Surrogate-model predictions

surrogate HSE06 run on 4H-SiC, oxygen replacing a carbon atom beside substitutional fluorine on the carbon sublattice (remark: shallow levels aren't counted) finished: thermodynamic +2/+1 level above the valence band = 1.56 eV
ML-r2SCAN run on monoclinic HfO2, Ru interstitial carrying total charge +1 finished: migration enthalpy = 3.08 eV